Estimates for ideal, clean interfaces

{"compound": "film of ErMg(100) on Nb5N6(0001)", "method": "ML-r2SCAN+rVV10", "work of separation (WoS) [J/m²]": 3.29}
{"compound": "Fm-3m Pd(100) on R-3m LiRhO2(10-14)", "method": "ML-r2SCAN+rVV10", "remark": "this method failed a lab check: work of separation", "work of separation (WoS) [J/m²]": 1.89}